Rough figures, taken from calculations and perturbed at random

Calculations on In atom at an interstitial site, q = +3 in fluorite CaF2 with approximate r2SCAN (remark: r2SCAN's barrier changed by -0.52 eV from the smaller supercell to the larger, so it may not be converged in the cell's size; In r2SCAN a form with the displaced host atom further from the guest, or the host further rearranged, lies up to 0.4 eV below the lowest compact form; The lowest form's or the saddle's largest moves, in the smaller cell and then in HSE06, add up to over 0.8 Å, so HSE06's value is less sure) yield a long-range migration barrier (in all three dimensions) of 2.09 eV.